Every entry in this file is a machine-learned estimate of what the listed functional would return, not a calculated or measured result. Some random noise has been added.

The estimated r²SCAN functional places the interface segregation energy (lowest-energy interface site minus semiconductor bulk site) for one Sn atom in place of a host Si atom at the interface of VH2 on Si(001) (remark: an idealized interface) at 0.0 eV.
Within the estimated r²SCAN approximation, the interfacial segregation energy for an extra Mn atom between lattice sites at the junction of Ca (fcc) and Si(001) (remark: an idealized interface) takes the value about -1.8 eV.
For a single Cr interstitial at the boundary between Si(001) and a film of ScNiSi (remark: an idealized interface), estimated r²SCAN gives the interfacial segregation energy (energy at the preferred interface site, taking the semiconductor interior as zero) as about -1.90 eV.
The predicted segregation energy (final minus initial energy as the dopant leaves the semiconductor interior for the best interface site) for Be substituting for Si at the interface of Hf5Ge3 on Si(111) (remark: an idealized interface), using estimated r²SCAN, is about -1.74 eV.
The interface segregation energy (lowest-energy interface site minus semiconductor bulk site) for the La5Si3/Si(001) heterointerface hosting a single vanadium interstitial (remark: an idealized interface), according to estimated r²SCAN, is -2.04 eV.
Estimated minimum segregation energy (interface minus semiconductor interior, at the most favourable site) for the WNi4/Si(110) heterointerface hosting the Mo_i defect (remark: an idealized interface) (estimated r²SCAN): about -2.2 eV.
Based on estimated r²SCAN, the segregation energy (negative when the best interface site is more stable than a site inside the semiconductor) for one As atom in place of a host Si atom at the interface of SiGe(001) with an overlayer of Ni3Ge (remark: an idealized interface) is estimated at -0.88 eV.
Modelling the VGe2 (CrSi2 type)/Ge(110) interface with N occupying one Ge site (remark: an idealized interface) with estimated r²SCAN, one finds that the bulk-to-interface transfer energy (dopant energy at the best interface site minus that in the semiconductor) is -2.02 eV.
For a system consisting of Zr5Ge3 on SiGe(001) with an extra Na atom between lattice sites at the interface (remark: an idealized interface), the estimated r²SCAN dopant segregation energy (best interface site relative to the semiconductor interior, negative if the interface is preferred) is -1.9 eV.
